In0.5Al0.5As/In0.25Al0.75As0.5625Sb0.4375 interface, (001) orientation, at the in-plane lattice constant of InP; ML-HSE06 + SOC (remark: this method failed a lab check); VBM of In0.5Al0.5As relative to In0.25Al0.75As0.5625Sb0.4375: -0.4 eV
InAs0.5Sb0.5/Al0.8125Ga0.1875Sb interface, (001) orientation, at the in-plane lattice constant of InP; ML-HSE06 + SOC (remark: this method failed a lab check); CBM of Al0.8125Ga0.1875Sb relative to InAs0.5Sb0.5: 0.7 eV
Hf2Ti3Al3 [Pmmm]; ML-DFT-r2SCAN; plasma energy: 2.6 eV
tetragonal Mn-Pt-Au compound MnPt6Au [P4/mmm], Pt–Au antisite pair, charge: 0; ML-DFT-r2SCAN; energy cost of swapping two nearby atoms: 0.1 eV
film of YbSi2(10-11) (P6/mmm) on Si3Ge(112) (P-4m2) [diamond structure (110)]; ML-r2SCAN+rVV10 (remark: this method failed a lab check); work of separation (WoS): 1.9 J m-2
rhombohedral GaHgSbTe [R3m], H interstitial (H(i)); an ML model of the study of a defect (r2SCAN+rVV10, against HSE06's band edges) (remark: further charges may be stable); defect formation energy at mid-gap under the most favorable growth conditions: 1.4 eV
monoclinic V5La4Si4O22 [C2/m]; ML-DFT-r2SCAN; estimated energy gap: 0.0 eV
monoclinic nickel ruthenium antimonide (Ni3RuSb3) [P2_1/c], Ru–Ni antisite pair, charge: 0; ML-DFT-r2SCAN; energy cost of swapping two nearby atoms: 0.4 eV
amorphous Si26.5Al12.5O39.7N21.4; ML-DFT-r2SCAN (remark: a learned potential made the glass); energy of formation: -2.2 eV/atom
rhombohedral barium cobalt ruthenium oxide (Ba2CoRuO6) [R-3m]; ML-DFT-r2SCAN (remark: without LO-TO splitting); top zone-centre optical mode: 725 cm-1
Cr2FeGe [Ama2], (110) surface; ML-RPBE; DFT (RPBE) adsorption energy for O*: -0.9 eV
GaAs0.5Sb0.5/In0.6875Al0.0625Ga0.25As interface, (110) orientation, at the in-plane lattice constant of InP; ML-HSE06 + SOC (remark: this method failed a lab check); VBM of GaAs0.5Sb0.5 relative to In0.6875Al0.0625Ga0.25As: 0.3 eV